Estimates, from a fitted model

# ML-estimated Young's modulus [GPa]; ML-estimated formation energy [eV per atom]; ML-estimated volume per atom [Å³]; ML-estimated Debye temperature [kelvins]; ML-estimated highest phonon frequency [cm⁻¹]
AlSiP, 135 -0.54 20.3 561 500
Au7Sn3, 61 -0.10 19.00 149 150
Ti0.9Zr0.1N, 450 -1.80 9.87 803 620
Ta0.297Ge0.033Fe0.45Al0.22 [P63/mmc], 276 -0.33 13.60 411 430
V2Pd, 183 -0.15 14.05 374 320
Os6Zr7, 257 -0.58 17.62 329 220
Mn3N, 227 -0.31 10.94 484 570
Ta0.33Fe0.441Ru0.009Al0.22, 281 -0.29 13.77 406 410
AgH6C4N0.75Au2.25, 23.3 0.17 12.34 179 3400
NiPS2.9O0.1, 55 -0.46 18.54 238 630
Ti0.4Al0.6N, 378 -1.64 9.78 872 710
Cr0.95Zr0.05N0.97, 438 -0.75 8.66 746 590
Pt2EuSb2, 72 -0.87 22.2 167 190
Ca0.2Sr0.8O [Fm-3m], 149 -3.11 16.35 446 370
Zr0.92Sc0.08, 95 -0.07 23.4 272 200
NaCl3H12N2, 21.6 -0.62 11.15 320 2800
Ni0.4Cu0.6Pt3, 217 -0.08 14.25 278 220
SnZrO4, 234 -2.90 11.81 551 760
NiNb2C, 241 -0.44 13.15 413 630
Fe11.96Co1.04Zn126, 110 -0.06 14.36 303 240
Cr2Er, 98 0.05 17.35 281 290
Cr2SrH14O2, 42.0 -0.40 9.17 384 2500
Ni2Ge3As2O5, 91 -1.16 15.22 326 700
Zr2Al0.51Bi0.49C, 209 -0.85 17.60 425 560
Pt0.77Ce0.23, 146 -0.90 17.80 225 170
Fe2.16Ge1.84N0.86, 183 -0.14 12.44 394 530
Ba0.92Ni4Ge8.3Sn3.7, 117 -0.28 18.72 298 260
Ti0.6W0.4C, 521 -0.69 10.22 726 710
Sr0.42Ni4Sb9.77Sn2.23 [Im-3], 106 -0.25 23.0 255 220
Pd1.0125Mn0.975Te0.972Cu0.0405, 54 -0.51 20.6 180 200
Mn0.39Nb0.348Ti0.232V0.03C, 383 -0.49 10.09 711 720
Ce2Nd5P6, 112 -1.64 25.3 291 290